Machine-learning estimates, not calculations

{"formula": "cubic SrO(100)/tetragonal Cu2CdSnS4(001)", "xc": "ML-estimated r2SCAN+rVV10", "work of separation [J/m²]": 0.69}
{"formula": "orthorhombic Ag5SbS4(110)/rhombohedral RbLaS2(0001)", "xc": "ML-estimated r2SCAN+rVV10", "work of separation [J/m²]": 0.32}
{"formula": "Mo(110) on a HfSi(111) substrate", "xc": "ML-estimated r2SCAN+rVV10", "remark": "this method has passed no lab check, and failed one on pairs that react", "work of separation [J/m²]": 4.31}
{"formula": "I4/mcm Zr2Si(001) on I4/mmm HfH2(112)", "xc": "ML-estimated r2SCAN+rVV10", "work of separation [J/m²]": 2.84}
{"formula": "hexagonal close-packed Os(0001)/palmierite-type Ba3V2O8(0001)", "xc": "ML-estimated r2SCAN+rVV10", "remark": "this method failed a lab check: work of separation", "work of separation [J/m²]": 0.49}
{"formula": "Cd(0001) on Sr-ended SrVO3(001) (cubic perovskite structure)", "xc": "ML-estimated r2SCAN+rVV10", "remark": "this method has passed no lab check, and failed one on pairs that react", "work of separation [J/m²]": 0.69}
{"formula": "Zn(0001) on a Ti2N(111) substrate", "xc": "ML-estimated r2SCAN+rVV10", "remark": "this method has passed no lab check, and failed one on pairs that react", "work of separation [J/m²]": 2.02}
{"formula": "rhombohedral LiPb(01-12)/ferroelectric orthorhombic HfO2(110)", "xc": "ML-estimated r2SCAN+rVV10", "remark": "this method failed a lab check: work of separation", "work of separation [J/m²]": 1.59}
{"formula": "cubic CdF2(111)/cubic NaF(100)", "xc": "ML-estimated r2SCAN+rVV10", "work of separation [J/m²]": 0.46}
{"formula": "cubic GaSb(100)/body-centered cubic Ag3PO4(100)", "xc": "ML-estimated r2SCAN+rVV10", "work of separation [J/m²]": 1.33}
{"formula": "orthorhombic NiGe(101)/rhombohedral CuRhO2(10-14)", "xc": "ML-estimated r2SCAN+rVV10", "remark": "this method failed a lab check: work of separation", "work of separation [J/m²]": 2.35}
{"formula": "hexagonal Pm(0001)/cubic CdTe(111)A", "xc": "ML-estimated r2SCAN+rVV10", "remark": "this method failed a lab check: work of separation", "work of separation [J/m²]": 1.86}
{"formula": "Cu3Au-type NbIr3(100)/cubic SrS(100)", "xc": "ML-estimated r2SCAN+rVV10", "remark": "this method failed a lab check: work of separation", "work of separation [J/m²]": 1.55}
{"formula": "CuAu-I-type MnPt(001)/orthorhombic LaAsTe(001)", "xc": "ML-estimated r2SCAN+rVV10", "remark": "this method failed a lab check: work of separation", "work of separation [J/m²]": 2.04}
{"formula": "orthorhombic FeAl3Si2(001)/face-centered cubic Ni(111)", "xc": "ML-estimated r2SCAN+rVV10", "work of separation [J/m²]": 4.07}
{"formula": "AgMg(110) on a Li2O(111) substrate", "xc": "ML-estimated r2SCAN+rVV10", "remark": "this method failed a lab check: a work of adhesion's change between two substrates", "work of separation [J/m²]": 0.55}
{"formula": "A15 Nb3Te(100)/M'-type GdTaO4(001)", "xc": "ML-estimated r2SCAN+rVV10", "remark": "this method failed a lab check: work of separation", "work of separation [J/m²]": 1.73}
{"formula": "Pd(111) on Si-ended CoSi(111) (FeSi structure)", "xc": "ML-estimated r2SCAN+rVV10", "remark": "this method has passed no lab check, and failed one on pairs that react", "work of separation [J/m²]": 3.98}
{"formula": "tetragonal V8N(110)/cubic CdS(110)", "xc": "ML-estimated r2SCAN+rVV10", "remark": "this method failed a lab check: work of separation", "work of separation [J/m²]": 2.61}
{"formula": "cubic ZrRu(100)/hexagonal Mn5Ge3(10-10)", "xc": "ML-estimated r2SCAN+rVV10", "work of separation [J/m²]": 3.83}
{"formula": "F-43m AlSb(100) on I-42d CdSnAs2(100)", "xc": "ML-estimated r2SCAN+rVV10", "work of separation [J/m²]": 1.46}
{"formula": "NaCl-type GdSb(100)/hexagonal Hf(10-10)", "xc": "ML-estimated r2SCAN+rVV10", "work of separation [J/m²]": 2.72}
{"formula": "V(110) on a layered boron nitride-type BN(0001) substrate", "xc": "ML-estimated r2SCAN+rVV10", "remark": "this method failed its lab check", "work of separation [J/m²]": 1.14}
{"formula": "tetragonal Cu2CdGeSe4(001)/orthorhombic Sr2Nb2O7(010)", "xc": "ML-estimated r2SCAN+rVV10", "work of separation [J/m²]": 0.46}